Surrogate-model predictions

[ML-HSE06] InGaAs2 in P-4m2, Si_i carrying total charge 0, ordered zinc-blende: migration barrier = 0.65 eV
[surrogate r2SCAN] monoclinic ZrO2, Nb_i(+3): energy barrier for diffusion (excluding formation) = 2.36 eV
[surrogate r2SCAN] Ga2O3 in C2/m, -2 state of W_Ga–V_Ga pair, β-phase: migration barrier = 2.57 eV
[surrogate r2SCAN] ZnS, +3 state of Re in interstitial configuration, zinc-blende: diffusion barrier = 1.41 eV
[estimated HSE06] BAs in F-43m, Sr_B-V_B pair with charge -2, zinc-blende: migration enthalpy = 3.76 eV
[ML-estimated r2SCAN] Ge in Fd-3m, Mn in interstitial configuration in charge state +1, diamond-cubic: hopping barrier for long-range diffusion = 0.34 eV
[ML-r2SCAN] cubic BN, La atom at an interstitial site with charge +3: energy barrier for diffusion (excluding formation) = 2.93 eV
[ML-predicted HSE06] GaAs, interstitial Co, q = +2, zinc-blende: migration energy = 0.55 eV
[ML-HSE06] Al2O3, -2 state of Fe_Al bound to a nearest-neighbour Al vacancy, corundum: migration barrier = 2.61 eV
[ML-estimated r2SCAN] TiC, mobile interstitial He, rock-salt: migration barrier = 1.43 eV
[estimated HSE06] SiC, +1 state of substitutional Hf on the Si sublattice diffusing with a Si vacancy, 4H: migration energy = 5.96 eV
[ML-predicted r2SCAN] HfSiO4 in I41/amd, As hopping via vacancies, zircon-type, on O's site, paired with a vacancy of O, charge +1: kinetic barrier to long-range diffusion = 2.67 eV
[estimated HSE06] AlN in P63mc, Pd_i in charge state +2, wurtzite: energy barrier for diffusion (excluding formation) = 1.5 eV
[ML-predicted HSE06] YF3 in Pnma, vacancy-assisted O on F sites (with V_F) [-2], orthorhombic: rate-limiting migration barrier = 1.56 eV
[ML-HSE06] HfO2 in Pca21, As migration by the vacancy mechanism, polar orthorhombic, on O's site, paired with a vacancy of O, charge -1: migration barrier = 3.2 eV
[ML-HSE06] ZrSiO4, Ge_int carrying total charge 0, zircon-type: activation energy for migration = 0.63 eV
[estimated r2SCAN] Si3N4 in P63/m, interstitial I atoms in charge state +1, β-phase: energy barrier for diffusion (excluding formation) = 0.21 eV
[ML-r2SCAN] Si2N2O, Ta in interstitial configuration in charge state 0, orthorhombic: long-range migration barrier = 0.87 eV
[estimated r2SCAN] Cu2O in Pn-3m, interstitial Ar diffusion, cuprite, charge 0: migration barrier = 0.3 eV
[ML-predicted r2SCAN] Y3Al5O12 in Ia-3d, interstitial carbon diffusion, garnet, charge +2: rate-limiting migration barrier = 1.26 eV
[ML-HSE06] bixbyite Y2O3, Zn_Y–V_Y complex carrying total charge -3: migration barrier = 2.51 eV
[ML-estimated r2SCAN] BeO, diffusing Ga interstitials with charge +3, wurtzite: energy barrier for diffusion (excluding formation) = 1.51 eV
[ML-r2SCAN] ZnSe in F-43m, Ge_Zn with a neighbouring V_Zn [0], zinc-blende: migration barrier = 1.75 eV
[ML-predicted r2SCAN] rutile SnO2, interstitial Zr atoms with charge +2: migration barrier = 1.31 eV
[ML-estimated HSE06] SnO in P4/nmm, interstitial Fe atoms in charge state +2, tetragonal: migration barrier = 0.66 eV
[surrogate r2SCAN] wurtzite GaN, mobile interstitial Co in the +3 charge state: rate-limiting migration barrier = 1.98 eV
[ML-estimated r2SCAN] InP, +2 state of Te in interstitial configuration, zinc-blende: migration barrier = 1.24 eV
[ML-estimated r2SCAN] ZnTe in F-43m, Mn migration by the interstitial mechanism, zinc-blende, charge +2: kinetic barrier to long-range diffusion = 0.68 eV
[ML-predicted r2SCAN] CaF2 in Fm-3m, 0 state of Re_Ca + V_Ca complex, fluorite-type: migration barrier = 2.9 eV
[surrogate HSE06] rhombohedral LiTaO3, interstitial Sn atom carrying total charge +2: migration energy = 1.58 eV
[ML-estimated r2SCAN] NiSi2 in Fm-3m, K substituting Si and migrating via a Si vacancy, fluorite-type: migration barrier = 2.07 eV
[estimated HSE06] bulk 2H-WS2, interstitial Br atoms in the +3 charge state: migration barrier = 1.24 eV